{"compound": "K4MnBr6", "space_group": "R-3c", "method": "ML-r2SCAN+rVV10", "remark": "without LO-TO splitting", "top zone-centre optical mode [cm⁻¹]": 178}
{"compound": "Ta2TeO8", "space_group": "C2/m", "method": "ML-r2SCANh", "remark": "without LO-TO splitting", "top zone-centre optical mode [cm⁻¹]": 960}
{"compound": "Lu4SiAsSe2", "space_group": "I-4m2", "method": "ML-r2SCAN", "remark": "without LO-TO splitting", "top zone-centre optical mode [cm⁻¹]": 282}
{"compound": "C15H12N4", "space_group": "P-1", "method": "ML-r2SCAN+rVV10", "remark": "without LO-TO splitting", "top zone-centre optical mode [cm⁻¹]": 3275}
{"compound": "Mn3V2Fe4Br12F6", "space_group": "C2/c", "method": "ML-r2SCAN+U", "remark": "without LO-TO splitting", "top zone-centre optical mode [cm⁻¹]": 407}
{"compound": "Ba2RhO3F", "space_group": "P4/nmm", "method": "ML-r2SCAN", "remark": "without LO-TO splitting", "top zone-centre optical mode [cm⁻¹]": 578}
{"compound": "CaMn2Sb2", "space_group": "P-3m1", "method": "ML-r2SCAN", "remark": "without LO-TO splitting", "top zone-centre optical mode [cm⁻¹]": 210}
{"compound": "Y2HfO5", "space_group": "I-4", "method": "ML-r2SCAN", "remark": "without LO-TO splitting", "top zone-centre optical mode [cm⁻¹]": 695}
{"compound": "Mg2InFeAg2F12", "space_group": "P42nm", "method": "ML-r2SCAN+U", "remark": "without LO-TO splitting", "top zone-centre optical mode [cm⁻¹]": 573}
{"compound": "BiAlS3", "space_group": "P31m", "method": "ML-r2SCAN+rVV10", "remark": "without LO-TO splitting", "top zone-centre optical mode [cm⁻¹]": 407}
{"compound": "BaBiPtSI7", "space_group": "P-1", "method": "ML-r2SCAN+rVV10", "remark": "without LO-TO splitting", "top zone-centre optical mode [cm⁻¹]": 319}
{"compound": "Cu2InAlTe4", "space_group": "I-42m", "method": "ML-r2SCAN+rVV10", "remark": "without LO-TO splitting", "top zone-centre optical mode [cm⁻¹]": 326}
{"compound": "Fe2GeO5", "space_group": "Cmcm", "method": "ML-r2SCAN+U", "remark": "without LO-TO splitting", "top zone-centre optical mode [cm⁻¹]": 794}
{"compound": "Ba4AgGa", "space_group": "P4/mmm", "method": "ML-r2SCAN", "remark": "without LO-TO splitting", "top zone-centre optical mode [cm⁻¹]": 117}
{"compound": "Na8YEr7S16", "space_group": "P-1", "method": "ML-r2SCAN+rVV10", "remark": "without LO-TO splitting", "top zone-centre optical mode [cm⁻¹]": 305}
{"compound": "FeMoF6", "space_group": "R-3", "method": "ML-r2SCAN+U", "remark": "without LO-TO splitting", "top zone-centre optical mode [cm⁻¹]": 599}
{"compound": "Ga4Fe2I9F9", "space_group": "R-3m", "method": "ML-r2SCAN+U", "remark": "without LO-TO splitting", "top zone-centre optical mode [cm⁻¹]": 544}
{"compound": "Cu2HgSiS4", "space_group": "Pc", "method": "ML-r2SCAN", "remark": "without LO-TO splitting", "top zone-centre optical mode [cm⁻¹]": 505}
{"compound": "SrZrB6As2O9", "space_group": "Pm", "method": "ML-HSE06", "remark": "without LO-TO splitting", "top zone-centre optical mode [cm⁻¹]": 1528}
{"compound": "Be2Co3Si11Ag6S30", "space_group": "Pc", "method": "ML-r2SCAN", "remark": "without LO-TO splitting", "top zone-centre optical mode [cm⁻¹]": 627}
{"compound": "TaVO5", "space_group": "P21/c", "method": "ML-r2SCAN+U+rVV10", "remark": "without LO-TO splitting", "top zone-centre optical mode [cm⁻¹]": 1070}
{"compound": "ZnPF7", "space_group": "Imma", "method": "ML-r2SCAN", "remark": "without LO-TO splitting", "top zone-centre optical mode [cm⁻¹]": 928}
{"compound": "Na3Sr2CaF9", "space_group": "Pnma", "method": "ML-r2SCAN", "remark": "without LO-TO splitting", "top zone-centre optical mode [cm⁻¹]": 417}
{"compound": "RbAuCl4", "space_group": "C2/c", "method": "ML-r2SCAN+rVV10", "remark": "without LO-TO splitting", "top zone-centre optical mode [cm⁻¹]": 354}
{"compound": "SrCaSi", "space_group": "Pnma", "method": "ML-r2SCAN", "remark": "without LO-TO splitting", "top zone-centre optical mode [cm⁻¹]": 245}
{"compound": "Ba8V7O22", "space_group": "C2/m", "method": "ML-r2SCAN+U", "remark": "without LO-TO splitting", "top zone-centre optical mode [cm⁻¹]": 883}
{"compound": "Cu2HgRuSe4", "space_group": "R-3m", "method": "ML-r2SCAN+rVV10", "remark": "without LO-TO splitting", "top zone-centre optical mode [cm⁻¹]": 273}
{"compound": "SrLaSn6", "space_group": "R-3m", "method": "ML-r2SCAN", "remark": "without LO-TO splitting", "top zone-centre optical mode [cm⁻¹]": 147}
{"compound": "AgCdAlSe3", "space_group": "Cc", "method": "ML-r2SCANh", "remark": "without LO-TO splitting", "top zone-centre optical mode [cm⁻¹]": 388}
{"compound": "Y3PO3", "space_group": "C2/m", "method": "ML-r2SCAN", "remark": "without LO-TO splitting", "top zone-centre optical mode [cm⁻¹]": 590}
{"compound": "K2NaVF6", "space_group": "C2/m", "method": "ML-r2SCAN+U", "remark": "without LO-TO splitting", "top zone-centre optical mode [cm⁻¹]": 557}
{"compound": "BaGe6Pb3W9", "space_group": "P42/n", "method": "ML-r2SCAN", "remark": "without LO-TO splitting", "top zone-centre optical mode [cm⁻¹]": 285}